Neural-network predictions for known or invented materials (not calculations):

the interface of SrxPb1−xHfO3 (x = 0.5) with PbHfO3, strained to Ba0.5Sr0.5TiO3 (001) was studied in an ML model of a dielectric-dependent hybrid+SOC (remark: this method failed a lab check), where its electron barrier from the first layer into the second equals -0.94 eV.